Values estimated by a neural network for real and hypothetical materials (not first-principles results)

Calculations on Lu15LaO24 (C2, monoclinic) with ML-r2SCAN shifted to the HSE06 gap yield a Δn(λ → ∞) of 0.0016. Calculations on La5Cu2Sb (I4/mcm, tetragonal) with ML-r2SCAN yield a degree of spin polarization of the current of 1 %.